| compound | functional | remark | electron barrier [eV] |
|---|---|---|---|
| K2Te (110) covered by ZrAl3 (001) | ML-r2SCAN+rVV10 with HSE06 band edges | this method failed a lab check | 0.59 |
| InP (110) covered by AuSn (10-10) | ML-r2SCAN+rVV10 with HSE06 band edges | this method failed a lab check | 0.50 |
| Cu2HgSiTe4 (001) covered by InBi (102) | ML-r2SCAN+rVV10 with HSE06 band edges | this method failed a lab check | 0.23 |
| Fddd TiGe2(111) on P-3m1 Nd2O2Se(0001) | ML-r2SCAN+rVV10 with HSE06 band edges | this method failed a lab check; 4f levels left out | 1.40 |